In0.875Ga0.125As/Al0.25Ga0.75Sb heterostructure grown on In0.25Al0.75Sb(001)
functional: ML-HSE06+SOC
remark: this method failed a lab check
hole barrier from the first layer into the second: -0.33 eV

In0.5Ga0.5P/GaAs0.8125Sb0.1875 heterostructure grown on GaP(001)
functional: ML-HSE06+SOC
remark: this method failed a lab check
hole barrier from the first layer into the second: -0.83 eV

Si0.53125Ge0.46875/Si0.3125Ge0.6875 heterostructure grown on Si0.96875Sn0.03125(110)
functional: ML-HSE06+SOC
remark: this method failed a lab check
hole barrier from the first layer into the second: -0.23 eV

AlAs0.125Sb0.875/Al0.75Ga0.25As0.5Sb0.5 heterostructure grown on GaSb(110)
functional: ML-HSE06+SOC
remark: this method failed a lab check
hole barrier from the first layer into the second: 0.01 eV

In0.1875Ga0.8125As/aluminum arsenide heterostructure grown on In0.875Al0.125P(001)
functional: ML-HSE06+SOC
remark: this method failed a lab check
hole barrier from the first layer into the second: 0.52 eV

In0.375Ga0.625As/In0.3125Ga0.6875As heterostructure grown on InP(001)
functional: ML-HSE06+SOC
remark: this method failed a lab check
hole barrier from the first layer into the second: -0.02 eV

GaAs0.8125P0.1875/indium phosphide heterostructure grown on GaAs0.875P0.125(001)
functional: ML-HSE06+SOC
remark: this method failed a lab check
hole barrier from the first layer into the second: 0.19 eV

AlAs0.75P0.25/Al0.8125Ga0.1875As0.75Sb0.25 heterostructure grown on Al0.125Ga0.875As(110)
functional: ML-HSE06+SOC
remark: this method failed a lab check
hole barrier from the first layer into the second: -0.71 eV